To the reader: each result here is what a machine-learned model estimates the named functional would give, not a calculation or measurement. Some random noise has been added.

ML-estimated hybrid DFT (HSE06) pair binding energy (neutral pair from neutral constituents, energy cost of separating the pair) for Ti on Ge's site next to Y on Ge's site in alpha-quartz GeO2 (P3121): about 0.6 eV.
Our ML-estimated hybrid DFT (HSE06) estimate of the binding energy Eb (positive means attraction) for neutral defects for a nearest-neighbor B_Ge–Cl_i pair in diamond-cubic Ge is about 0.8 eV.
As for the defect in diamond cubic Si (Fd-3m) made by adding a single Hf interstitial to the Sn2V complex, the trap binding energy (last interstitial only, all species neutral, positive if trapped) with ML-estimated hybrid DFT (HSE06) comes out at 2.35 eV.
According to ML-estimated hybrid DFT (HSE06), the E_bind (neutral pair from neutral constituents, positive if bound) for an Au-on-Ge substitution paired with Sc at an interstitial site in zinc-blende SiGe (F-43m, ordered alloy structure) equals 1.9 eV.
Property: energy of segregation (dopant at the optimal interface site minus dopant in the semiconductor); system: interstitial Zn at the interface of Si(110) with an overlayer of Pt2Si (ThH2 type) (remark: an idealized interface); ML-estimated DFT (r2SCAN) value: -1.6 eV.
